Estimated by a model fitted to DFT

Calculations on Cu on Zr's site next to Ga on Zr's site in ZrSiO4 (space group I41/amd) with ML-estimated HSE06 (remark: shallow levels aren't counted) yield a transition level ε(+/0) measured down from the CBM of 6.21 eV. With ML-predicted HSE06, we obtain for a substitutional S atom complexed with a substitutional Be atom in Si a pairing energy (isolated defects minus complex) for Be_Si^2- + S_Si^2+ → (Be_Si–S_Si)^0 of 2.2 eV.